# Surrogate-model predictions for known or invented materials (not first-principles results)

At the ML model of a dielectric-dependent hybrid + spin-orbit coupling level, the BaSnO₃–CaSnO₃ heterointerface grown on Ba₀.₅Sr₀.₅HfO₃(001) (remark: this method failed a lab check) shows a CBO (CaSnO₃ − BaSnO₃) of 1.0 eV. At the ML model of a dielectric-dependent hybrid + spin-orbit coupling level, the SrTi₀.₇₅Sn₀.₂₅O₃–SrTiO₃ heterointerface grown on KTaO₃(001) (remark: this method failed a lab check) shows a CBO (SrTiO₃ − SrSn₀.₂₅Ti₀.₇₅O₃) of -0.1 eV. At the ML model of a dielectric-dependent hybrid + spin-orbit coupling level, the Pb₀.₅Ca₀.₅TiO₃–Ba₀.₅Pb₀.₅Hf₀.₂₅Ti₀.₇₅O₃ heterointerface grown on BaTiO₃(001) (remark: this method failed a lab check) shows a CBO (Ba₀.₅Pb₀.₅Hf₀.₂₅Ti₀.₇₅O₃ − Ca₀.₅Pb₀.₅TiO₃) of -0.2 eV. According to an ML model of a dielectric-dependent hybrid + spin-orbit coupling, LaScO3/BaZr0.5Ti0.5O3 on PbTiO3(001) (remark: this method failed a lab check) has a CBO (BaZr₀.₅Ti₀.₅O₃ − LaScO₃) of -2.3 eV. According to an ML model of a dielectric-dependent hybrid + spin-orbit coupling, the CaHfO₃–LaGaO₃ heterointerface grown on PbSnO₃(001) (remark: this method failed a lab check) has a CBO (LaGaO₃ − CaHfO₃) of -0.9 eV. At the ML model of a dielectric-dependent hybrid + spin-orbit coupling level, the YInO₃–LaScO₃ heterointerface grown on LaIn₀.₅Lu₀.₅O₃(001) (remark: this method failed a lab check) shows a CBO (LaScO₃ − YInO₃) of 1.4 eV. According to an ML model of a dielectric-dependent hybrid + spin-orbit coupling, the β-Ga₁.₂₅Al₀.₇₅O₃–β-Ga₀.₇₅Al₁.₂₅O₃ heterointerface grown on β-Al₁.₂₅In₀.₅Ga₀.₂₅O₃(001) (remark: this method failed a lab check) has a CBO (β-Al₁.₂₅Ga₀.₇₅O₃ − β-Al₀.₇₅Ga₁.₂₅O₃) of 0.5 eV. According to an ML model of a dielectric-dependent hybrid + spin-orbit coupling, the β-Ga₁.₇₅In₀.₂₅O₃–β-Ga₀.₇₅Al₁.₂₅O₃ heterointerface grown on β-Al₀.₅In₀.₅GaO₃(010) (remark: this method failed a lab check) has a CBO (β-Al₁.₂₅Ga₀.₇₅O₃ − β-In₀.₂₅Ga₁.₇₅O₃) of 1.4 eV. According to an ML model of a dielectric-dependent hybrid + spin-orbit coupling, the NaSb₀.₇₅Ta₀.₂₅O₃–Ca₀.₅Ba₀.₅SnO₃ heterointerface grown on Ba₀.₅Pb₀.₅SnO₃(001) (remark: this method failed a lab check) has a CBO (Ba₀.₅Ca₀.₅SnO₃ − NaTa₀.₂₅Sb₀.₇₅O₃) of 0.3 eV. According to an ML model of a dielectric-dependent hybrid + spin-orbit coupling, PbZrO3/NaNbO3 on Ba0.5Sr0.5TiO3(001) (remark: this method failed a lab check) has a CBO (NaNbO₃ − PbZrO₃) of -0.8 eV. At the ML model of a dielectric-dependent hybrid + spin-orbit coupling level, LaLuO3/La0.5Y0.5ScO3 on PbSnO3(001) (remark: this method failed a lab check) shows a CBO (La₀.₅Y₀.₅ScO₃ − LaLuO₃) of -0.8 eV. At the ML model of a dielectric-dependent hybrid + spin-orbit coupling level, the NaSbO₃–AgSbO₃ heterointerface grown on KTaO₃(001) (remark: this method failed a lab check) shows a CBO (AgSbO₃ − NaSbO₃) of -0.8 eV. According to an ML model of a dielectric-dependent hybrid + spin-orbit coupling, the SrTi₀.₅Sn₀.₅O₃–NaSbO₃ heterointerface grown on SrTiO₃(001) (remark: this method failed a lab check) has a CBO (NaSbO₃ − SrSn₀.₅Ti₀.₅O₃) of -2.6 eV. According to an ML model of a dielectric-dependent hybrid + spin-orbit coupling, La0.5Y0.5InO3/SrHfO3 on SrHfO3(001) (remark: this method failed a lab check) has a CBO (SrHfO₃ − La₀.₅Y₀.₅InO₃) of 1.0 eV. At the ML model of a dielectric-dependent hybrid + spin-orbit coupling level, the SrHf₀.₇₅Zr₀.₂₅O₃–Na₀.₅K₀.₅NbO₃ heterointerface grown on SrTiO₃(001) (remark: this method failed a lab check) shows a CBO (K₀.₅Na₀.₅NbO₃ − SrZr₀.₂₅Hf₀.₇₅O₃) of -2.8 eV. At the ML model of a dielectric-dependent hybrid + spin-orbit coupling level, the SrHf₀.₂₅Zr₀.₇₅O₃–KNbO₃ heterointerface grown on SrTiO₃(001) (remark: this method failed a lab check) shows a CBO (KNbO₃ − SrZr₀.₇₅Hf₀.₂₅O₃) of -2.7 eV. At the ML model of a dielectric-dependent hybrid + spin-orbit coupling level, the KSbO₃–Ca₀.₅Sr₀.₅TiO₃ heterointerface grown on BiScO₃(001) (remark: this method failed a lab check) shows a CBO (Sr₀.₅Ca₀.₅TiO₃ − KSbO₃) of 2.6 eV. At the ML model of a dielectric-dependent hybrid + spin-orbit coupling level, the LaLu₀.₅Ga₀.₅O₃–BiInO₃ heterointerface grown on PbHf₀.₂₅Sn₀.₇₅O₃(001) (remark: this method failed a lab check) shows a CBO (BiInO₃ − LaGa₀.₅Lu₀.₅O₃) of -2.4 eV. According to an ML model of a dielectric-dependent hybrid + spin-orbit coupling, the PbSnO₃–SrSn₀.₂₅Zr₀.₇₅O₃ heterointerface grown on Ba₀.₅Pb₀.₅TiO₃(001) (remark: this method failed a lab check) has a CBO (SrZr₀.₇₅Sn₀.₂₅O₃ − PbSnO₃) of 2.2 eV. According to an ML model of a dielectric-dependent hybrid + spin-orbit coupling, the β-AlGaO₃–β-Al₀.₇₅In₀.₅Ga₀.₇₅O₃ heterointerface grown on β-Ga₂O₃(001) (remark: this method failed a lab check) has a CBO (β-Al₀.₇₅In₀.₅Ga₀.₇₅O₃ − β-AlGaO₃) of -0.8 eV. At the ML model of a dielectric-dependent hybrid + spin-orbit coupling level, Y0.5Bi0.5Al0.25In0.75O3/CaSnO3 on KTa0.5Sb0.5O3(001) (remark: this method failed a lab check) shows a CBO (CaSnO₃ − Y₀.₅Bi₀.₅Al₀.₂₅In₀.₇₅O₃) of -1.0 eV. At the ML model of a dielectric-dependent hybrid + spin-orbit coupling level, the PbHfO₃–Pb₀.₅Ba₀.₅SnO₃ heterointerface grown on LaGaO₃(001) (remark: this method failed a lab check) shows a CBO (Ba₀.₅Pb₀.₅SnO₃ − PbHfO₃) of -0.8 eV. At the ML model of a dielectric-dependent hybrid + spin-orbit coupling level, the β-Al₀.₂₅In₀.₂₅Ga₁.₅O₃–β-AlGa₀.₇₅In₀.₂₅O₃ heterointerface grown on β-Al₁.₂₅Ga₀.₇₅O₃(010) (remark: this method failed a lab check) shows a CBO (β-AlIn₀.₂₅Ga₀.₇₅O₃ − β-Al₀.₂₅In₀.₂₅Ga₁.₅O₃) of 0.7 eV. At the ML model of a dielectric-dependent hybrid + spin-orbit coupling level, LaInO3/CaZrO3 on NaNbO3(001) (remark: this method failed a lab check) shows a CBO (CaZrO₃ − LaInO₃) of 0.5 eV.